Output of a DFT surrogate for known or invented materials

When Ba2 H3 In1 Mg3 Sr6 Zn13 in P$\bar{4}$m2 is calculated with ML-r²SCAN, the SOC-corrected cohesive energy is 2.03 eV per atom.
When Ba1 Ga1 S4 Y1 in C2/m is calculated with ML-r²SCAN+rVV10 shifted to the HSE06 gap, the index of refraction at 589 nm is 2.37.
When Al2 Au3 Ca3 Ga1 in Amm2 is calculated with ML-r²SCAN, the L* is 79.3.
We ran ML-r²SCAN on KHSO3 in P-1 and found that its dimensionless Fröhlich coupling strength for electrons is 7.6.
When Al1 Fe4 Zn4 in I4/mmm is calculated with ML-r²SCAN, the T$_{lum}$ (film thickness 10 nm) is 26.9 %.
When B2 O6 Sc1 Y1 in R$\bar{3}$ is calculated with ML-r²SCAN, the dimensionless Fröhlich coupling strength for electrons is 4.4.
We ran ML-r²SCAN on Cr3 Si1 Sr1 in Pmma and found that its elastic stiffness constant C$_{33}$ is 103 GPa.
We ran ML-r²SCAN on La2 Mg1 Pd1 in P4/mmm and found that its ε$_{2}$^inter(3 eV) is 8.3.